We used a machine-learned model to estimate what the named method would give for every value below; these are not calculations or measurements. Some random noise has been added.

Property: E_bind (neutral pair from neutral constituents, positive if bound); system: the V(Zr)-H(i) associate in ZrHfO4 (Pc, chemically ordered alloy); surrogate HSE06 value: 5.1 eV.
If you need the association energy for neutral defects (isolated defects minus complex) for Fe on B's site next to Se on As's site in cubic BAs (F-43m), surrogate HSE06 gives 1.0 eV.
The table lists the surrogate HSE06 E$_{bind}$ for neutral pair from neutral constituents (energy released on pairing) for the O$_{\mathrm{i}}$-Cu$_{\mathrm{i}}$ complex in rutile germanium dioxide (P4$_2$/mnm, No. 136) as 2.1 eV.
With the surrogate HSE06 functional, the binding energy (positive if they attract) (between neutral defects) for a pair made of a platinum-for-titanium substitution and a silver-for-titanium substitution in rutile TiO₂ works out to about 0.8 eV.
The surrogate HSE06 value of the binding energy (positive if they attract) (between neutral defects) for the $\mathrm{Fe_{i}}$-$\mathrm{Mo_{i}}$ associate in 2H-WSe$_2$ (P6$_3$/mmc) is about 1.91 eV.
The short answer is that the surrogate HSE06 pair binding energy (neutral defects, energy released on pairing) for the Si(B)-Ni(i) associate in BN (F-43m) is about 1.16 eV.
Result for a sodium substitutional on silicon neighboring an antimony substitutional on zirconium in tetragonal O₄SiZr (I4₁/amd, #141), surrogate HSE06 level, binding energy (positive if they attract) (between neutral defects): 5.0 eV.
The surrogate HSE06 prediction for the binding energy (positive if they attract) (between neutral defects) of the Ge-Bi pair (Ge_C–Bi_C) in diamond (carbon) is -1.79 eV.
In the case of interstitial Pt next to interstitial Ru in alpha-SnO (P4/nmm), the binding energy (neutral defects, isolated defects minus complex) from surrogate HSE06 is 0.7 eV.
With exchange and correlation described by surrogate HSE06, the binding energy (energy released on pairing) for neutral defects for a pair made of zinc in an interstitial position and gallium-site tungsten in wurtzite GaN is about -0.20 eV.
